Approximate values: calculated results with some random noise added.

As for the crystalline Nb₃TiN₄/a-HfO₂ interface, interfacial oxygen 7 nm⁻² (remark: a learned potential made the glass), the unrelaxed work of separation with approximate r²SCAN comes out at 3.7 J/m².
We report the approximate r²SCAN+rVV10 unrelaxed work of separation for the ZrN(100)/single-layer PbI₂ contact (remark: the sheet didn't stay whole) as about 2.2 J/m².
The unrelaxed work of separation obtained with approximate r²SCAN for the Sr₃Sn/a-SiO₂ interface (remark: a learned potential made the glass) is about 2.78 J/m².
Our approximate r²SCAN+rVV10 estimate of the unrelaxed work of separation for monolayer MoSSe (Se side down) on TiSe2 is about 0.31 J/m².
In the approximate r²SCAN+rVV10 description of the Ru(112̄0)/single-layer h-BN contact, the unrelaxed work of separation is 1.2 J/m².
The entry for the Nb₃Zn/a-ZrO₂ interface (remark: a learned potential made the glass) records the approximate r²SCAN unrelaxed work of separation as 2.04 J/m².
In the case of BaNb on amorphous HfO2 (remark: a learned potential made the glass), the unrelaxed work of separation from approximate r²SCAN is about 2.69 J/m².
Our approximate r²SCAN+rVV10 estimate of the unrelaxed work of separation for the NiSi₂(111)/single-layer Bi₂Se₃ contact is 0.18 J/m².
According to approximate r²SCAN, the unrelaxed work of separation for crystalline Nb3TaC4 on amorphous HfSiO4 with 7 O/nm² between them (remark: a learned potential made the glass) equals about 2.29 J/m².
In the case of the Sn₃Tc/a-Al₂O₃ interface (remark: a learned potential made the glass), the unrelaxed work of separation from approximate r²SCAN is 0.3 J/m².
The approximate r²SCAN+rVV10 number for the unrelaxed work of separation of the NbS₂/single-layer MoSi₂N₄ contact is about 0.77 J/m².
According to approximate r²SCAN, the unrelaxed work of separation for BiTi on amorphous SiO2 (remark: a learned potential made the glass) equals 0.1 J/m².
The value we adopt for the approximate r²SCAN+rVV10 unrelaxed work of separation of monolayer TiS3 on Ni(110) (remark: the sheet didn't stay whole) is about 2.47 J/m².
If you need the unrelaxed work of separation for the Ga(010)/single-layer MoSe₂ contact, approximate r²SCAN+rVV10 gives 0.6 J/m².
The approximate r²SCAN prediction for the unrelaxed work of separation of the crystalline Rh₃Pt/a-HfO₂ interface, interfacial oxygen 4.5 nm⁻² (remark: a learned potential made the glass) is 2.36 J/m².
